Note: every value here is a machine-learned estimate of the named method's result; none was calculated or measured. Some random noise has been added.

Here the Eb for neutral defects (positive = bound) for Be on Si's site next to interstitial Cu in zinc-blende SiGe (F-43m, an ordered alloy) is given by ML-predicted HSE06 as 1.96 eV.
If you need the binding energy Eb (energy cost of separating the pair) for neutral pair from neutral constituents for a Sc atom occupying a Si lattice site paired with a Sn atom occupying a Ge lattice site in zinc blende Si0.5Ge0.5 (ordered alloy phase), ML-predicted HSE06 gives 0.3 eV.
This section concerns Ta on Ge's site next to interstitial Hf in diamond-cubic Ge (Fd-3m), whose binding energy (positive if they attract) (between neutral defects) in ML-predicted HSE06 is about 1.7 eV.
The short answer is that the ML-predicted HSE06 incremental binding energy (separate cluster and interstitial minus the combined complex, all neutral) for a complex of one vacancy and four Al on adjoining lattice sites in diamond-cubic Ge (Fd-3m, cubic) with one titanium atom in an interstitial position attached is about 1.9 eV.
In ML-predicted HSE06, the binding energy of the complex (positive if bound) for neutral pair from neutral constituents associated with interstitial O next to interstitial Ta in diamond cubic Si (Fd-3m) is 0.1 eV.
The binding energy (neutral defects, isolated defects minus complex) obtained with ML-predicted HSE06 for a S–vacancy defect pair ($\mathrm{S_{Ge}}$–$\mathrm{v_{Si}}$) in zinc-blende SiGe (chemically ordered alloy) is 2.3 eV.
What does ML-predicted HSE06 give for the E_bind (neutral pair from neutral constituents, positive means attraction) of a carbon–platinum defect pair (C_Ge–Pt_Si) in zinc-blende Si0.5Ge0.5 (an ordered alloy)? about 0.3 eV.
The ML-predicted HSE06 number for the binding energy of the complex (neutral defects, positive means attraction) of Al on Si's site next to Sb on Ge's site in zinc-blende SiGe (F-43m, an ordered alloy) is 1.8 eV.
Within the ML-predicted HSE06 approximation, the neutral-interstitial binding energy for the N_i defect added to the vacancy-dopant cluster C4V in diamond cubic Si (Fd-3m) takes the value 2.2 eV.
